C<sub>12</sub>H<sub>21</sub>N<sub>2</sub>CaS (P-1, No. 2)
functional: ML-r²SCAN+rVV10
bulk modulus B: 12.8 GPa